# ML estimates for real and hypothetical materials

Crystal  Space group  Functional  Remark  Result
amorphous Ti86Bi9W5 oxide  -  ML-r2SCAN+rVV10  a learned potential made the glass  density 4.71 g/cm³
In7OsCdO8  F-43m  ML-HSE06  -  predicted band gap 0.34 eV